ML estimates for known or invented materials (not simulated directly).

formula	symmetry	theory	reflectivity for light of wavelength 550 nm [%]
BaZn4	C2/m	ML-r2SCAN	60.4
Y6CIn2Ge3	C2/m	ML-r2SCAN	45.4
Ca4Al2SnPd6	Cmcm	ML-r2SCAN	56.5
CaErBiRuPt	I-4m2	ML-r2SCAN	47.9
Y2Pt3Ge	Pmm2	ML-r2SCAN	47.8
Sc5Cu2Ni4Ir3Rh2	P4/mmm	ML-r2SCAN	57.4
Ca2Zn8PdAu7	P-4m2	ML-r2SCAN	74.6
ScAg6Al	P4/mmm	ML-r2SCAN	60.3
Zn8Ni16Sn3Ge21	Pnnn	ML-r2SCAN	56.3
BaLa2Zn6Cu9	Fmmm	ML-r2SCAN	62.3
Ca6Si3Ge2BRh18	Cmm2	ML-r2SCAN	57.4
Nb6W	R-3	ML-r2SCAN	56.4
MnW2Cr	P4/mmm	ML-r2SCAN	58.7
Ba2GaBe3Ge4	P-4m2	ML-r2SCAN	47.6
Sc2Ru5GeAs2	P4/mbm	ML-r2SCAN	49.2
Mg6NiIn2	P-62m	ML-r2SCAN	75.9
Nb2AuSn	I4/mmm	ML-r2SCAN	50.6
Ba2NiMg3Ge4	P-4m2	ML-r2SCAN	38.7
Y2PtAgAl4	Amm2	ML-r2SCAN	54.5
BiAg3In2	P6_3/mmc	ML-r2SCAN	74.5
ScB4	P4/mbm	ML-r2SCAN	36.0
LaRhRuP2	I-4m2	ML-r2SCAN	46.3
Tb2MgAlSi2	P6_3/mmc	ML-r2SCAN	49.6
Ca4Co2Au5	P-1	ML-r2SCAN	55.8
CaTi2Ni9	P6_3/mmc	ML-r2SCAN	62.4
ordered Zr0.5Hf0.5Pt	P4/mmm	ML-r2SCAN	55.4
Mg3Ir4Ti7	C2/m	ML-r2SCAN	50.6
La5Ti3N8	R-3m	ML-r2SCAN	25.7
Sr2Y7Zn5Fe5Pt3	I4/m	ML-r2SCAN	53.3
MnFe6Pt	R-3m	ML-r2SCAN	55.6
TiNAs	P4bm	ML-r2SCAN+rVV10	48.7
CaRh6Au6	Immm	ML-r2SCAN	62.6